Q: What does ML-r²SCAN+rVV10 give for amorphous Ge47In37Si16 oxide (remark: a learned potential made the glass)?
A: The Young's modulus is 78 GPa.

Task: estimate the ML-r²SCAN result for amorphous Ni66Y8Ta13Si13 (remark: a learned potential made the glass; the modulus is about 15% above a fully relaxed glass's).
Answer: Young's modulus 124 GPa

Q: What does ML-r²SCAN+rVV10 give for non-crystalline SiO₂-GeO₂-MgO (molar ratio 58:30:12) (remark: a learned potential made the glass)?
A: The Young's modulus is 63 GPa.

Q: What does ML-r²SCAN+rVV10 give for amorphous Fe50Hf50 oxide (remark: a learned potential made the glass)?
A: The Young's modulus is 124 GPa.